compound & symmetry & system & functional & remark & result \\
\hline
Os$_{3}$Ni/hafnium oxide & - & - & ML-r²SCAN & a learned potential made the glass; this method failed a lab check & gate electrode EWF 4.4 eV \\
Zr$_{2}$TiGe$_{2}$ & P4/mbm & (201) surface & ML-r²SCAN & - & electron work function 4.1 eV \\
(SiO$_{2}$)$_{0.571}$(K$_{2}$O)$_{0.286}$(Na$_{2}$O)$_{0.143}$ glass & - & - & ML-r2SCAN with HSE06's shift & a learned potential made the glass; this method failed a lab check & estimated Tauc gap 5.0 eV \\
Ag$_{4}$SbSe$_{4}$ & C2/m & - & ML-r2SCAN+rVV10 & - & ω$_{p}$ 2.5 eV \\
C$_{7}$H$_{8}$O$_{3}$S & P2$_{1}$2$_{1}$2$_{1}$ & (100) surface, from the bulk band edges & ML-HSE & - & ionisation energy 6.2 eV \\
silicon disulfide & P2$_{1}$/c & O$_{S}$, optimal growth conditions for forming the defect & ML-r2SCAN with HSE06 band edges & further charges may be stable & formation energy (E$_{F}$ = E$_{g}$/2) 0.5 eV \\
face-centered cubic gold (100) deposited on trigonal titanium disulfide (0001) & - & - & ML-r2SCAN+rVV10 with HSE06 band edges & this method failed a lab check & n-SBH 0.2 eV \\
TiNb$_{7}$Ni$_{8}$BiP$_{7}$ & Pnma & - & ML-r²SCAN & - & shear modulus G 95 GPa \\
zinc oxide (0001) contacted by ZrRh$_{3}$ & - & - & ML-r2SCAN with HSE06 band edges & this method failed a lab check & n-SBH -0.6 eV \\
Y$_{11}$Al$_{3}$Zn$_{4}$Sn$_{6}$Pt & P321 & - & ML-r²SCAN & - & ω$_{p}$ 1.7 eV \\
Sr$_{5}$V$_{6}$O$_{18}$ & Pc & - & ML-r2SCAN+U & - & E$_{form}$ -2.9 eV atom⁻¹ \\
NaLiAs$_{2}$N$_{4}$ & I$\bar{4}$2d & Cu$_{Li}$ & ML-HSE & further charges may be stable & charge-state transition level (0/1+) referenced to the VBM 1.4 eV \\
Pt$_{2}$SnS$_{6}$ & C2/m & - & ML-r2SCAN+rVV10 & - & average electron effective mass 0.8 m_0 \\
NaLiSrSiO4 & I-4 & - & ML-HSE & - & E$_{form}$ -2.7 eV atom⁻¹ \\
NiTl/zirconia, with 4.5 O/nm² at the interface & - & - & ML-r²SCAN & a learned potential made the glass & unrelaxed work of separation 1.6 J m-2 \\
MgCd$_{7}$Ba$_{8}$Se$_{8}$S$_{8}$ & P1 & - & ML-r²SCAN & - & E$_{form}$ -1.7 eV atom⁻¹ \\
Hf$_{4}$RhCu & P4/mmm & (112) surface & ML-r²SCAN & - & electron work function 3.8 eV \\
Rb$_{2}$HgI$_{2}$Cl$_{2}$ & P2$_{1}$/m & - & ML-r2SCAN+rVV10 & - & effective mass of holes 1.7 m_0 \\
Na$_{6}$NiCl$_{8}$ & Fm$\bar{3}$m & Ni$_{Na}$, optimal growth conditions for forming the defect & ML-r2SCAN with HSE06 band edges & further charges may be stable & formation energy (E$_{F}$ = E$_{g}$/2) 0.8 eV \\
hexagonal Ta$_{3}$AlC$_{2}$ (0001) deposited on hexagonal zinc oxide (10$\bar{1}$0) & - & - & ML-r2SCAN+rVV10 with HSE06 band edges & this method failed a lab check & n-SBH -0.1 eV \\
amorphous S40Pb31Zn29 oxide & - & - & ML-r2SCAN+rVV10 & a learned potential made the glass & tensile modulus 40 GPa \\
LaV$_{3}$O$_{9}$ & P2$_{1}$/m & H$_{O}$ & ML-HSE & further charges may be stable & charge-state transition level (0/1+) referenced to the VBM 2.2 eV \\
Au$_{4}$RhGe$_{8}$ & Pmm2 & - & ML-r²SCAN & - & estimated band-gap energy 0.0 eV \\
LaZr$_{2}$N$_{3}$ & Pnma & (210) surface & ML-r²SCAN & - & surface energy 1.2 J m-2 \\
Mg$_{5}$P$_{8}$ & Pm & Mg$_{i}$ migration, ion charge: 3, path: the easiest & ML-r2SCAN on a learned potential's paths & - & migration energy ΔE$_{m}$ 0.6 eV \\
Ca2OCl2 & R-3m & - & ML-r2SCAN+rVV10 & - & shear modulus G 16 GPa \\
SrBi$_{2}$InO$_{6}$ & R3 & - & ML-HSE & - & estimated band-gap energy 0.7 eV \\
LaAl0.75Lu0.25O3/LaScO3 on LaScO3(001) & - & - & an ML model of a dielectric-dependent hybrid with spin–orbit coupling & this method failed a lab check & band offset CBM(LaScO$_{3}$) − CBM(LaAl$_{0.75}$Lu$_{0.25}$O$_{3}$) 0.1 eV \\
Ti$_{4}$PdZn$_{3}$ & R$\bar{3}$m & neutral V$_{Ti}$, Ti-rich regime & ML-r²SCAN & - & formation energy 1.4 eV \\
B$_{2}$O$_{3}$–In$_{2}$O$_{3}$ glass (54 mol% B$_{2}$O$_{3}$, 46 mol% In$_{2}$O$_{3}$) & - & - & ML-r2SCAN+rVV10 & a learned potential made the glass & mass density ρ$_{m}$ 4.7 g cm⁻³ \\
Mg2ZrO4 & Cmc21 & - & ML-r2SCAN0 & - & clamped-ion dielectric permittivity ε(∞) 3.4 \\
Pd$_{2}$W$_{4}$CN$_{8}$O & R$\bar{3}$m & - & ML-r²SCAN & - & shear modulus G 105 GPa \\